Surrogate-model predictions for materials that may not exist (not calculations).

[ML-r²SCAN] Ti2GaAl6 [C2/m]: optical reflectivity R at 650 nm = 59.6 %
[ML-r²SCAN] MoIrAl3 [Pm-3m]: optical reflectivity R at 650 nm = 52.3 %
[ML-r²SCAN] YRuIn [P-62m]: optical reflectivity R at 650 nm = 57.8 %
[ML-r²SCAN] Y3Mg10Ga2Ag [C2/m]: optical reflectivity R at 650 nm = 62.4 %
[ML-r2SCAN+rVV10] Ba2Pd3AuBi4 [P-4m2]: optical reflectivity R at 650 nm = 50.4 %
[ML-r²SCAN] KPdNp2S4 [Cmcm]: optical reflectivity R at 650 nm = 26.1 %
[ML-r²SCAN] La2As5Si2 [P4/mmm]: optical reflectivity R at 650 nm = 60.8 %
[ML-r²SCAN] YSc6Ti2Ga2Sn [Fm-3m]: optical reflectivity R at 650 nm = 52.3 %
[ML-r²SCAN] Ga2TiO2 [P-3m1]: optical reflectivity R at 650 nm = 70.0 %
[ML-r²SCAN] Rh2CuZn [Fm-3m]: optical reflectivity R at 650 nm = 58.6 %
[ML-r²SCAN] Ge2Co3Zn [Cmmm]: optical reflectivity R at 650 nm = 49.2 %
[ML-r2SCAN+rVV10] U3Bi2As [I4/mmm]: optical reflectivity R at 650 nm = 43.5 %
[ML-r²SCAN] Li3Hf4Mg8TiZn8 [P4mm]: optical reflectivity R at 650 nm = 61.9 %
[ML-r²SCAN] Bi2KZn3 [Pmm2]: optical reflectivity R at 650 nm = 44.8 %
[ML-r²SCAN] CaAgCu4 [F-43m]: optical reflectivity R at 650 nm = 68.7 %
[ML-r²SCAN] Ca2AlZnSn [P4/mmm]: optical reflectivity R at 650 nm = 60.6 %